Estimated by a model fitted to DFT

formula; space group; case; functional; result
beta-SiC; -; vacant C site paired with a Mn interstitial; surrogate HSE06; binding energy evaluated at mid-gap 1.59 eV
monoclinic HfO2; -; Br on O's site next to Si on Hf's site; estimated HSE06; binding energy (positive if they attract) (Br_O(+3) + Si_Hf(0) → Br_O–Si_Hf(+3)) 1.76 eV
monoclinic ZrO2; P21/c; Li substituting for Zr paired with interstitial F at nearest-neighbour distance; surrogate HSE06; binding energy (Fermi level at the host's own trapped hole's level) -1.56 eV
HfZrO4; Pc; Mn at a Zr site paired with a Zr vacancy, an ordered alloy; estimated HSE06; fixed-charge binding energy for Mn_Zr(+1) + v_Zr(0) → Mn_Zr–v_Zr(+1) 0.66 eV
wurtzite GaN; P63mc; In on Ga's site next to Sr on Ga's site; ML-predicted HSE06; binding energy for E_F pinned at mid-gap -0.07 eV
diamond cubic Si; -; complex formed by a substitutional Ag atom and vanadium in an interstitial position; surrogate HSE; pair binding energy (neutral pair from neutral constituents, positive = bound) 2.04 eV
zinc-blende SiGe; -; complex of As at a Ge site and a Re_Ge substitution, an ordered alloy; ML-predicted HSE06; stabilization energy of the pair in As_Ge(+1) + Re_Ge(0) → As_Ge–Re_Ge(+1) 0.13 eV
α-Al2O3; -; complex of Lu substituting for Al and Sc replacing an Al atom; surrogate HSE06; binding energy (positive if they attract) (between neutral defects) 0.09 eV
diamond; -; Ag_C-B_C complex; ML-predicted HSE06; binding energy associated with Ag_C(0) + B_C(-1) → Ag_C–B_C(-1) 1.1 eV
wurtzite AlN; P63mc; Be on Al's site next to In on Al's site; ML-HSE06; binding energy at E_F = mid-gap 0.08 eV
BN; F-43m; In_B-H_i pair; ML-predicted HSE06; binding energy in the neutral charge state 0.26 eV
α-quartz SiO2; -; first-neighbour pair formed by the F_O substitutional defect and Be occupying one Si site; ML-HSE06; binding energy evaluated at mid-gap 4.44 eV
C-type Sc2O3; -; N_O-Re_Sc pair; ML-HSE06; charge-neutral pair binding energy 3.05 eV